# A fitted model's guesses for materials that may not exist (not first-principles results)

We ran ML-GGA-PBEsol on BeGe2Sb2 in C2/m and found that its bulk modulus is 55 GPa.
We ran ML-r2SCAN+rVV10 on Ta28Sb17S28Se27 glass (remark: a learned potential made the glass) and found that its formation energy is -0.6 eV/atom.
When TaNi2Ga deposited on ZnS (001) is calculated with ML-r²SCAN, the interface energy is 0.9 J/m².
When Y2MgO4 in P212121 (at 300 K) is calculated with ML-r²SCAN, the isotopically pure lattice thermal conductivity is 4 W/(m K).
We ran ML-r²SCAN on monoclinic cadmium beryllium oxide (CdBeO2) in P21/c and found that its predicted band gap is 1.9 eV.
When Nb3Sb deposited on Si (001) is calculated with ML-r2SCAN with HSE06 band edges (remark: this method failed a lab check), the electron barrier is 0.4 eV.
We ran ML-r2SCAN+rVV10 with HSE06 band edges on Ru (0001)/ZnTiO3 (10−14) and found that its electron barrier is 1.5 eV.
We ran ML-r2SCAN+rVV10 on tetragonal Ga2Se2Te in I41md (at 300 K) and found that its isotopically pure lattice thermal conductivity is 3.2 W/(m K).
We ran ML-r2SCAN+rVV10 on Sn(100) on TaB(111) (CrB structure) (remark: this method failed a lab check) and found that its work of separation is 2.3 J/m².
We ran ML-r²SCAN on rhombohedral intermetallic Zr3NbMn8 in R3m and found that its bulk modulus is 82 GPa.
We ran ML-r²SCAN on the orthorhombic intermetallic Sr3MgIn(010) surface in Cmcm and found that its work function is 2.6 eV.
When monoclinic scandium tungsten carbide (Sc2W3C5) in C2/m is calculated with ML-r²SCAN, the formation energy is -0.4 eV per atom.